Neural-network predictions (not first-principles results)

| formula | symmetry | functional | G [GPa] |
|---|---|---|---|
| Ac2Ta8SnPbAu2 | P4/mbm | ML-r2SCAN meta-GGA | 40.4 |
| Mg3Cu2Ga | P321 | ML-r2SCAN meta-GGA | 38.1 |